Estimated by a model fitted to DFT

| Compound | Functional | Remark | Interfacial work of separation [J/m²] |
|---|---|---|---|
| TaGe$_2$ (10$\bar{1}$0) [P6$_2$22]/SnSe$_2$ (0001) [P$\bar{3}$m1] interface | ML-predicted r2SCAN+rVV10 | this method failed a lab check: work of separation | 1.46 |
| YGe$_3$ (010) [Cmcm]/YSi (111) [Cmcm] interface | ML-predicted r2SCAN+rVV10 | - | 2.26 |